ML estimates for real and hypothetical materials (not simulated directly).

[ML-r2SCAN+rVV10] Zr2NaPN2O4 (P21/c, no. 14): predicted band gap = 3.03 eV
[ML-DFT-PBEsol] Ru3Ti2Si (Cmmm, no. 65): predicted band gap = 0.00 eV
[ML-DFT (r2SCAN)] ScZnPd (P63/mmc, no. 194): predicted band gap = 0.00 eV
[ML-DFT (r2SCAN)] Mo4YGe2 (P42/mnm, no. 136): predicted band gap = 0.00 eV
[ML-DFT (r2SCAN)] Fe5Nb2SiB2 (P4/mbm, no. 127): predicted band gap = 0.00 eV
[ML-DFT (r2SCAN)] Y32N31Sb (Pm-3m, no. 221): predicted band gap = 0.18 eV
[ML-DFT (r2SCAN)] MgCaSr2SbAs3 (I41md, no. 109): predicted band gap = 0.04 eV
[ML-DFT (r2SCAN)] Al3Sc5 (P63/mcm, no. 193): predicted band gap = 0.00 eV